formula & symmetry & system & functional & ionization energy of the deepest defect level, measured from the nearer band edge [eV] \\
\hline
Ag₂GeSe₂S & Cmc2₁, no. 36 & H in an interstitial position & ML-r²SCAN+rVV10, against HSE06's band edges & 0.332 \\
YAl₃N₄ & Cm, no. 8 & In atom occupying an Al lattice site & ML-r²SCAN, against HSE06's band edges & 0.65 \\
BiAlWO₆ & P3, no. 143 & Si atom occupying an O lattice site & ML-r²SCAN, against HSE06's band edges & 1.03 \\
CuGe₁₂Si₁₆P₃ & P1, no. 1 & Cl in an interstitial position & ML-r²SCAN, against HSE06's band edges & 0.219 \\
MgCdTe₂ & P4̄m2, no. 115 & Cu atom occupying a Mg lattice site & ML-r²SCAN+rVV10, against HSE06's band edges & 0.92 \\
caesium hafnium chloride & Fm3̄m, no. 225 & S atom occupying a Cl lattice site & ML-r²SCAN+rVV10, against HSE06's band edges & 2.44 \\
AgHgTeI & P2₁2₁2₁, no. 19 & F in an interstitial position & ML-r²SCAN+rVV10, against HSE06's band edges & 0.51 \\
AgZnBiSe₃ & Cm, no. 8 & Co atom occupying an Ag lattice site & ML-r²SCAN+rVV10, against HSE06's band edges & 0.309 \\
CaF2 & Fm-3m & interstitial H & ML-r²SCAN, against HSE06's band edges & 3.33 \\
YTaO4 & P2/c & Sr on Y's site & ML-r²SCAN, against HSE06's band edges & 0.85 \\
Cd4OSe3 & Pmn21 & Sb on Se's site & ML-r²SCAN, against HSE06's band edges & 0.491 \\
BiAsO3 & P21/c & Al on As's site & ML-r²SCAN+rVV10, against HSE06's band edges & 0.93 \\